ScHoSi2O7 (space group Pcca) by ML-DFT (r2SCAN) -> electronic permittivity by r2SCAN 3.23
RuAl(110) on Ga2O3(01−12) (corundum structure) by ML-r2SCAN+rVV10 with HSE06 band edges -> electron barrier 1.10 eV
amorphous Ga49Sr41B7P3 oxide by ML-r2SCAN+rVV10 (remark: a learned potential made the glass) -> Young's modulus 66 GPa
WO5P (space group P2_1) by ML-r2SCAN+U -> mean electron effective mass 1.51 m_e
AlGaN2 (000-1) with a CuAl overlayer by ML-DFT (r2SCAN) -> interface energy 0.82 J/m²
Y9Al3Bi4S24 (space group R-3) by ML-hybrid DFT (HSE06) -> electronic permittivity 6.60
amorphous Ge0.27Te0.04Se0.69 by ML-r2SCAN+rVV10 (remark: a learned potential made the glass) -> Young's modulus 13.7 GPa
Mg6PdRh (space group Fm-3m) by ML-DFT (r2SCAN) -> bulk modulus 73 GPa
Fe0.74W0.26 glass by ML-DFT (r2SCAN) (remark: a learned potential made the glass) -> density 11.50 g/cm³
amorphous Ga0.06As0.03Te0.7Se0.21 by an ML model of a learned potential -> density 5.43 g/cm³
InTaO4 (010) (wolframite type) with a Tl (0001) overlayer by ML-r2SCAN+rVV10 with HSE06 band edges -> electron barrier 1.91 eV
amorphous MgSiSrOxNy (Mg:Si:Sr = 47:43:10, O:N = 70:30) by ML-DFT (r2SCAN) (remark: a learned potential made the glass) -> estimated gap with tail states 3.15 eV
Ga4CrSiO6 (space group P4mm) by ML-DFT (r2SCAN) -> phonon-limited resistivity at 300 K 34.1 μΩ cm
InP/Al0.5Ga0.5As0.9375Sb0.0625 on GaSb(001) by ML-HSE06 with spin–orbit coupling (remark: this method failed a lab check) -> electron barrier from the first layer into the second 0.22 eV
Au3VTeS3 (space group R3m) by ML-DFT (r2SCAN) (remark: without LO-TO splitting) -> highest zone-center phonon frequency 414 cm-1
(101) PtCs2H2 surface (space group P2_1/m) by ML-r2SCAN+rVV10 -> surface energy 0.24 J/m2
Zn3Pt gate on a-HfO2 by ML-DFT (r2SCAN) (remark: a learned potential made the glass; this method failed a lab check) -> effective work function 3.86 eV
Pd24Sn2Zn18Sc9Zr9 (space group P2_1/m) by ML-DFT (r2SCAN) -> plasma frequency 2.31 eV
BiY4Te3 (space group I4/mmm) by ML-DFT (r2SCAN) -> shear modulus 30.8 GPa
(0001) titanium tin carbide surface (space group P6_3/mmc) by ML-RPBE -> adsorption energy of H by RPBE -1.28 eV
Mn (space group I-43m), dilute As solute by ML-DFT (r2SCAN) -> heat of solution from its element -0.68 eV
SnHfS4 (space group I-4), V_S by ML-DD-RSH-CAM (remark: further charges may be stable) -> transition level above valence band (0/-1) 2.82 eV
NbInF8 (space group P-1) by ML-hybrid DFT (HSE06) -> estimated band gap 6.78 eV
ZrTi3Ir4 (space group P4/mmm) by ML-DFT (r2SCAN) -> formation energy -0.91 eV/atom